Surrogate-model predictions

Q: What does surrogate DFT-HSE06 give for Mo on Ga's site next to Na on Ga's site in zinc-blende GaAs (F-43m) (remark: shallow levels aren't counted)?
A: The (-2/-1) defect level above the top of the valence band is 1.28 eV.

Q: What does ML-estimated DFT-HSE06 give for Li on Si's site next to Te on Si's site in diamond cubic Si (Fd-3m) (remark: shallow levels aren't counted)?
A: The (-1/0) defect level above the top of the valence band is 1.04 eV.

Q: What does surrogate DFT-HSE06 give for Ga-site Sn paired with Ga-site Na (Sn_Ga–Na_Ga) in monoclinic Ga2O3 (remark: shallow levels aren't counted)?
A: The (0/+1) defect level above the top of the valence band is 0.82 eV.

Q: What does surrogate DFT-HSE06 give for the Be interstitial paired with Al-site Y (Be_i–Y_Al) in α-Al2O3 (remark: shallow levels aren't counted)?
A: The (0/+2) defect level above the top of the valence band is 5.77 eV.